Surrogate-model predictions

film of BaCu₂Se₂ (001) on LaCuOSe (101)
functional: estimated r2SCAN+rVV10
work of separation: 1.57 J/m²